These notes report only estimates from a machine-learned model of what the named methods would give, not calculations or measurements. Some random noise has been added.

The entry for the complex formed when interstitial Hf joins a vacancy with four Se on neighbouring lattice sites in Ge records the surrogate DFT-HSE06 capture energy (drop in energy on adding one neutral interstitial to the neutral cluster) as about 2.2 eV.
Question: For the hydrogen–sulfur complex (H_i–S_N) in hexagonal boron nitride, what is the binding energy Eb for neutral pair from neutral constituents (positive means attraction) in surrogate DFT-HSE06? Answer: 1.9 eV.
Within surrogate DFT-r2SCAN, the interfacial work of separation for a layer of lanthanum(111) on a substrate of Hf-ended hafnium diboride (0001) with C at a dose of 1.3e15 cm^-2 sandwiched between them (remark: not checked against measurements) comes to 3.6 J m-2.
When the rhodium(111)/dinickel boride (101) junction incorporating Cr at 11.8 atoms per nm² (remark: not checked against measurements) is treated with surrogate DFT-r2SCAN, the work of adhesion (energy per area to part the interface into relaxed surfaces, leaving the impurity where the energy is lower) is about 4.4 J m-2.
